Learned estimates of DFT results for materials that may not exist.

Crystal & Symmetry & Theory & ωp [eV] \\
\hline
InRu₃Sc₂ & #123 & ML-r²SCAN & 5.54 \\
ZnMg₂LaGe & #107 & ML-r²SCAN & 3.74 \\
CuGaPd₆ & #225 & ML-r²SCAN & 5.43 \\
Ni₂FeGeSn & #12 & ML-r²SCAN & 3.05 \\
Sc2FeRu3 & Pnnm & ML-r²SCAN & 3.24 \\
Al₄Cu₂Fe & #139 & ML-r²SCAN & 4.00 \\
RhLa₂Si & #11 & ML-r²SCAN & 2.71 \\
SnY₂Ge₂ & #65 & ML-r²SCAN & 4.34 \\
Pd₃MoCa₂P₄ & #115 & ML-r²SCAN & 3.17 \\
Ga₄In₆AlMnMg₃Sr₃ & #164 & ML-r²SCAN & 3.83 \\
Cu3Sn2Sb & P63/mmc & ML-r²SCAN & 7.42 \\
AuMo₂Pt & #12 & ML-r²SCAN & 4.96 \\
Ga₇Ca & #15 & ML-r²SCAN & 5.15 \\
AuIn₃Zn₄Ba₂ & #115 & ML-r²SCAN & 4.44 \\
Hf₂Nb₂C₃ & #21 & ML-r²SCAN & 3.54 \\
FeZr₁₄TbC₁₂ & #166 & ML-r²SCAN & 2.16 \\
LaSrB₁₂ & #225 & ML-r²SCAN & 4.16 \\
SrNi2Fe2O7 & Cm & ML-r2SCAN+U & 1.32 \\
In₃Ag₂K & #191 & ML-r²SCAN & 5.89 \\
Al₄Mg₂Sr₃ & #12 & ML-r²SCAN & 2.88 \\
InIrZr₄ & #124 & ML-r²SCAN & 2.57 \\
Ag₆YH₁₂ & #148 & ML-r²SCAN & 3.03 \\
SrAg10P2 & Fmmm & ML-r²SCAN & 3.91 \\
Rh₂Mg₅Ca & #71 & ML-r²SCAN & 4.76 \\